Values estimated by a neural network for materials that may not exist:

Within ML-r2SCAN+rVV10, HfMoO5 [P4/n] is found to have an average electron effective mass of 1.35 m_0.
Within ML-HSE06 with spin-orbit coupling where it matters, over all directions, Na<sub>16</sub>AlB<sub>7</sub>Te<sub>2</sub>As<sub>12</sub> [P3<sub>1</sub>] is found to have an average electron effective mass of 0.84 m_0.